{"compound": "C30H34N8O8(012) surface", "space_group": "P-1, no. 2", "method": "ML-r²SCAN+rVV10", "surface energy [J/m2]": 0.2}
{"compound": "red copper oxide (Cu2O)", "space_group": "P6_3/m, no. 176", "system": "(41-50) surface plane", "method": "ML-r²SCAN+rVV10", "surface energy [J/m2]": 0.8}